Predictions of a model fitted to DFT for real and hypothetical materials:

When LaIn<sub>3</sub>Sn<sub>2</sub>IrRh (I4/mcm) is calculated with ML-r2SCAN meta-GGA, the intraband plasma frequency is 3.42 eV. We ran ML-r2SCAN meta-GGA on Ni<sub>6</sub>AuZn (P4/mmm) and found that its intraband plasma frequency is 5.53 eV. We ran ML-r2SCAN meta-GGA on ScInGe (Cmcm) and found that its intraband plasma frequency is 4.53 eV. When La<sub>15</sub>Y<sub>2</sub>In<sub>6</sub>O<sub>8</sub> (P4/m) is calculated with ML-r²SCAN+rVV10, the intraband plasma frequency is 2.28 eV. We ran ML-r²SCAN, from the Fermi surface on LaAl5 (P6/mmm) and found that its mean plasma energy ħω_p is 5.72 eV. When Ba<sub>3</sub>Al<sub>5</sub>Fe<sub>2</sub>Au<sub>8</sub> (Pm-3m) is calculated with an ML model of the bands' velocities (r²SCAN, with PBEsol's spin-orbit correction), the ħω_p (r²SCAN) is 2.95 eV. When Pt<sub>2</sub>P (Pmma) is calculated with ML-r2SCAN meta-GGA, the intraband plasma frequency is 4.07 eV. When Gd3As3PRu3PtO8 (P4/nmm) is calculated with ML-r2SCAN meta-GGA, the intraband plasma frequency is 2.49 eV. We ran ML-r2SCAN meta-GGA on Hf<sub>16</sub>ScZn<sub>7</sub>PdPt<sub>7</sub> (P4/mmm) and found that its intraband plasma frequency is 2.85 eV. When Mn<sub>3</sub>Cr<sub>3</sub>Cu<sub>3</sub>Ni<sub>6</sub>N<sub>7</sub> (P4/mmm) is calculated with ML-r2SCAN meta-GGA, the intraband plasma frequency is 2.33 eV. We ran ML-r2SCAN meta-GGA on SrLaNi8As2P2 (No. 5) and found that its intraband plasma frequency is 2.51 eV. When ScPdPtIn (F-43m) is calculated with ML-r2SCAN meta-GGA, the intraband plasma frequency is 6.14 eV. We ran ML-r²SCAN, from the Fermi surface on Y<sub>2</sub>GeTe<sub>7</sub> (Cmmm) and found that its mean plasma energy ħω_p is 5.12 eV. When Sm<sub>5</sub>Ge<sub>10</sub>Pd<sub>6</sub>Au<sub>4</sub> (I4/mmm) is calculated with ML-r2SCAN meta-GGA, the intraband plasma frequency is 3.68 eV. When UNi<sub>2</sub>Al<sub>3</sub> (P6/mmm) is calculated with ML-r2SCAN meta-GGA, the intraband plasma frequency is 3.20 eV. When Mo<sub>6</sub>IrPd<sub>2</sub>W<sub>12</sub> (P-1) is calculated with ML-r2SCAN meta-GGA, the intraband plasma frequency is 3.89 eV. We ran ML-r2SCAN meta-GGA on Ba<sub>2</sub>Sr<sub>6</sub>RhPt (Fm-3m) and found that its intraband plasma frequency is 2.53 eV. When Sr<sub>2</sub>Sc<sub>4</sub>Al<sub>3</sub>Ca<sub>2</sub> (I4/mmm) is calculated with ML-r2SCAN meta-GGA, the intraband plasma frequency is 1.77 eV. When Ba<sub>4</sub>Sb<sub>16</sub>IrRh (I-4m2) is calculated with ML-r2SCAN meta-GGA, the intraband plasma frequency is 2.21 eV. We ran ML-r2SCAN meta-GGA on Sr<sub>4</sub>CaMg<sub>10</sub>Sc (P4/mmm) and found that its intraband plasma frequency is 3.61 eV. We ran ML-r2SCAN meta-GGA on Ca<sub>15</sub>HfMg<sub>6</sub>InPt (Cmc2<sub>1</sub>) and found that its intraband plasma frequency is 1.89 eV. When Pd<sub>6</sub>B (C2/c) is calculated with ML-r2SCAN meta-GGA, the intraband plasma frequency is 4.92 eV. When FeNi14Mn (Amm2) is calculated with ML-r2SCAN meta-GGA, the intraband plasma frequency is 5.36 eV. We ran ML-r2SCAN meta-GGA on CoTi<sub>2</sub>Al<sub>5</sub> (I4/mmm) and found that its intraband plasma frequency is 3.18 eV. We ran ML-r2SCAN meta-GGA on TaRh<sub>5</sub>P (P4/mmm) and found that its intraband plasma frequency is 4.58 eV. We ran ML-r2SCAN meta-GGA on YIrW (Pmmn) and found that its intraband plasma frequency is 3.80 eV. We ran ML-r2SCAN meta-GGA on Mg<sub>3</sub>Rh<sub>5</sub>P<sub>2</sub> (P4/mbm) and found that its intraband plasma frequency is 3.63 eV. We ran ML-r2SCAN meta-GGA on Ti5V5Ga12 (Pmma) and found that its intraband plasma frequency is 2.09 eV. When BaHg<sub>8</sub> (C2/m) is calculated with ML-r2SCAN meta-GGA, the intraband plasma frequency is 4.25 eV. We ran ML-r2SCAN meta-GGA on Au<sub>5</sub>Zn (P4/mmm) and found that its intraband plasma frequency is 8.13 eV. When PdTi<sub>4</sub>Se<sub>8</sub> (C2/m) is calculated with ML-r²SCAN+rVV10, the intraband plasma frequency is 1.74 eV. We ran ML-r²SCAN, from the Fermi surface on BaIrAl3 (Imm2) and found that its mean plasma energy ħω_p is 3.35 eV.